Crystal & Symmetry & Theory & E_form [eV per atom] \\
\hline
B5Te6 & R-3m & ML-DFT (PBEsol) & 0.17 \\
La3Co2Ge7 & Cmmm, #65 & ML-r2SCAN meta-GGA & -0.58 \\
Fr3NbF8 & I-42m, #121 & ML-r2SCAN meta-GGA & -3.27 \\
Zr11In3Ir2 & Pc, #7 & ML-r2SCAN meta-GGA & -0.46 \\
Sr4La2Ti8In2Au3 & C2/m & ML-r2SCAN meta-GGA & -0.27 \\
YIrSe2 & C2/m, #12 & ML-r2SCAN meta-GGA & -1.20 \\
Ba2Y2Zn8O13 & P1, #1 & ML-r2SCAN meta-GGA & -2.25 \\
Gd3YPN3 & I4/mmm, #139 & ML-r2SCAN meta-GGA & -1.76 \\
Ti5CoIr2 & P-4m2, #115 & ML-r2SCAN meta-GGA & -0.66 \\
Ti2V5Ga4O6 & Fmm2 & ML-DFT-LDA & -1.82 \\
CsNa4GaO4 & P6_3/mmc, #194 & ML-r2SCAN meta-GGA & -1.64 \\
HgNiMnSe3 & P2_1/m, #11 & ML-r²SCAN+rVV10 & -0.42 \\
Zn2Ag3Ge5Ir6W4 & P1, #1 & ML-r2SCAN meta-GGA & -0.12 \\
Rb2Zn3Mo4O6F20 & Pmn2_1, #31 & ML-r²SCAN+rVV10 & -2.66 \\
PtBe & Pm-3m, #221 & ML-r2SCAN meta-GGA & -0.71 \\
Ca3Sc4O9 & R-3m, #166 & ML-r2SCAN meta-GGA & -3.56 \\
F13O11NAlSe & P-1, #2 & ML-r²SCAN+rVV10 & -1.14 \\
Ca2(O2)Br2 & C2/m, #12 & ML-r2SCAN meta-GGA & -2.30 \\
Sc4LaOs4Rh & P4/m, #83 & ML-r2SCAN meta-GGA & -0.44 \\
V2Se2O9 & Fdd2, #43 & ML-r2SCAN meta-GGA & -1.63 \\
Sr2GaO4 & I4/mmm, #139 & ML-r2SCAN meta-GGA & -2.46 \\
BaSr2CuO3 & P6_122, #178 & ML-r2SCAN meta-GGA & -2.27 \\
Sc5As2Se2 & Cmce, #64 & ML-r²SCANh & -1.52 \\
Sr9Sb10O30 & P-1 & ML-r2SCAN meta-GGA & -2.19 \\